A fitted model's guesses for possibly hypothetical materials.

Formula & Space group & Functional & Bulk elastic modulus [GPa] \\
\hline
Ge₄La₅Y & No. 140 & ML-DFT-r2SCAN & 56 \\